## Y3Ir20Si6 (Fm-3m)
ML-DFT (r2SCAN) results
formation energy from the elements: -0.7 eV/atom

## cubic CsF (110) on tetragonal PbTiO3 (100)
ML-r2SCAN+rVV10 with HSE06 band edges results
band offset VBM(film) − VBM(substrate): -2.6 eV

## orthorhombic Sc2S3 (001) covered by tetragonal Zr2Ni (110)
ML-r2SCAN+rVV10 with HSE06 band edges results
remark: this method failed a lab check
ΦBn: 0.2 eV

## Cs2LiVS4 (#36)
ML-DFT (r2SCAN) results
εs: 7

## InAs/Al0.0625Ga0.9375As0.125Sb0.875 on GaAs(001)
ML-HSE06 + spin-orbit coupling results
remark: this method failed a lab check
band offset VBM(first layer) − VBM(second layer): -0.6 eV

## Ca4Mg3Cu8N18O3 (Pmmn)
ML-DFT (r2SCAN) results
estimated E_gap: 0.0 eV

## Si–Ta0.5Tm0.5O1.71N0.19 interface
ML-r2SCAN with hybrid band edges results
remark: a learned potential made the glass; this method failed a lab check; 4f levels left out
CBO (insulator relative to the semiconductor): 1.0 eV

## Ba5Bi3F (#140)
ML-r2SCAN+rVV10 results
average electron effective mass: 0.4 mₑ

## Ga4Te11 (#58)
ML-hybrid DFT (HSE06) results
ε∞: 13

## Sn3C (#62)
ML-DFT (r2SCAN) results
average linear thermal expansion coefficient at 300 K: 8 ppm/°C

## Rb12Si4Hg3Se9S10 (R32)
ML-r2SCAN+rVV10 and HSE06 results
εs: 7

## YIn2Pb (P4/mmm)
ML-DFT (r2SCAN) results
estimated E_gap: 0.0 eV

## NdNi2Ge2 (#129)
ML-DFT (r2SCAN) results
incompressibility: 130 GPa

## a-Ga11Ge44Se13S32
an ML model of a learned potential results
ρ: 4.1 g/cm^3

## LaZn2GaAl (Imm2), (112) surface
an ML model of the study of adsorption in HSE06+D4 (starting from r2SCAN+rVV10's structures) results
HSE06+D4 adsorption energy of oxygen: -1.5 eV

## Si1−xGex (x = 0.96875)/In0.25Al0.75As0.375Sb0.625 heterojunction, pseudomorphic on Si0.875Sn0.125(001)
ML-HSE06 + spin-orbit coupling results
remark: this method failed a lab check
band offset VBM(first layer) − VBM(second layer): 0.1 eV

## CdGaAsS (#156)
ML-r2SCAN+rVV10, quasi-harmonic to first order results
r²SCAN orientation-averaged coefficient of linear thermal expansion at 300 K: 5 ppm/°C

## Mn8Au2Se (C2/m)
ML-DFT (r2SCAN) results
estimated E_gap: 0.0 eV

## monolayer InSe on Bi(0001)
ML-r2SCAN+rVV10 with HSE06 band edges results
remark: this method failed a lab check
ΦBn: 0.3 eV

## Si2As3POs3(10-14) (#160)
ML-DFT (r2SCAN) results
work function: 4.9 eV

## CaAlSiO4(OH) (#19)
ML-DFT (r2SCAN) results
ε∞: 3.0

## Mg2FeGaMo2O8 (#51)
ML-r2SCAN+U and HSE06 results
εs: 11

## β-AlGaO3/β-Al0.25In0.25Ga1.5O3 on β-AlGaO3(001)
an ML model of a dielectric-dependent hybrid + spin-orbit coupling results
remark: this method failed a lab check
band offset CBM(second layer) − CBM(first layer): -1.0 eV

## HfMo3 (#123)
ML-DFT (r2SCAN) results
formation energy from the elements: 0.0 eV/atom

## Ag2ZrSe3 (P21/m), (10-1) surface
ML-DFT (r2SCAN) results
surface formation energy: 0.2 J/m²

## Al2GeTe (#122), neutral aluminum-site vacancy (V_Al), under aluminum-rich conditions
ML-r2SCAN+rVV10 results
E_form: 2.5 eV

## ordered KTa0.5Nb0.5O3 (#8)
ML-r2SCANh results
remark: without LO-TO splitting
highest Γ-point phonon frequency: 894 cm-1

## Cu6PdTaS8 (#216), neutral copper-site vacancy (V_Cu), under copper-rich conditions
ML-DFT (r2SCAN) results
E_form: 1.2 eV

## Cu6Sr5(0 2 1) (#8)
ML-DFT (r2SCAN) results
surface formation energy: 0.5 J/m²

## KMnCl2F (P4/mmm), neutral K vacancy, K-rich
ML-r2SCAN+U results
E_form: 4.9 eV

## MgSnF6 (R-3)
ML-DFT (r2SCAN) results
valence-band hole effective mass: 11 mₑ

## crystalline MoScN2 gate on Al2O3, with 7 O/nm² at the interface
ML-DFT (r2SCAN) results
remark: a learned potential made the glass; this method failed a lab check
effective work function of the metal on the dielectric: 5.2 eV